Approximate values from a learned model for materials that may not exist.

- trigonal Br7Nb3S in P3m1, no. 156, bromine-site oxygen: ML-r2SCAN+rVV10 with HSE06 band edges (remark: further charges may be stable) trap level Et − Ev (+1/0) 0.35 eV